| Crystal | Symmetry | Theory | Remark | Result |
|---|---|---|---|---|
| ZrRu on ZnS(001) | - | ML-r²SCAN | - | interfacial energy σ 0.3 J/m2 |
| rhombohedral CdCN$_2$(01$\bar{1}$2) with an orthorhombic YSi(010) overlayer, fit 3 | - | ML-r²SCAN+rVV10 | this method failed a lab check | work per unit area to separate the interface into two free surfaces 1.3 J/m2 |
| orthorhombic Na$_2$PtO$_2$(011) covered by hexagonal TaB$_2$(0001) | - | ML-r²SCAN+rVV10 with HSE06 band edges | this method failed a lab check | n-SBH 2.4 eV |
| Cu$_2$Al$_2$Te$_3$Se | #42 | ML-HSE | - | estimated E$_g$ 1.8 eV |
| wurtz-stannite Cu$_2$HgSiS$_4$(010) with a C49 ZrSi$_2$(010) overlayer | - | ML-r²SCAN+rVV10 | this method failed a lab check | work per unit area to separate the interface into two free surfaces 1.7 J/m2 |
| BiCu$_2$SbS$_4$ | #11 | ML-GW (G0W0@r²SCAN) | - | estimated E$_g$ 0.9 eV |
| junction between Zn$_{0.875}$Cd$_{0.125}$Te and In$_{0.25}$Al$_{0.75}$As$_{0.875}$Sb$_{0.125}$, (001) orientation, at the in-plane lattice constant of AlAs$_{0.25}$Sb$_{0.75}$ | - | ML-HSE06 with spin–orbit coupling | this method failed a lab check | conduction band offset of In$_{0.25}$Al$_{0.75}$As$_{0.875}$Sb$_{0.125}$ with respect to Zn$_{0.875}$Cd$_{0.125}$Te -0.5 eV |
| a-SiO$_2$/a-HfO$_2$ (Mo oxide layer, 3.6×10¹⁴ cations cm⁻²) | - | ML-r²SCAN | a learned potential made the glass; this method failed a lab check; the HfO2 is largely crystalline | threshold-voltage change (ΔV$_{TH}$) -0.25 V |